Machine-learning estimates for possibly hypothetical materials.

ML-r2SCAN with HSE06 band edges gives C on O's site in Y3O4Br (space group Cmcm) (in the growth that favours it most) (remark: further charges may be stable) a formation energy with the Fermi level at midgap of 3.49 eV.